* BeO3Si in P21/c: ML-r2SCAN mean electron effective mass 0.52 electron masses
* CrGaPt14 in Amm2: ML-r2SCAN estimated band gap 0.00 eV
* As (01-12)/single-layer BiOBr junction: ML-r²SCAN+rVV10 unrelaxed work of separation 0.27 J/m²
* cubic Rb2Se (111) on an antifluorite K2S (110) substrate: ML-r²SCAN+rVV10 (remark: this method failed a lab check) work of separation 0.30 J/m²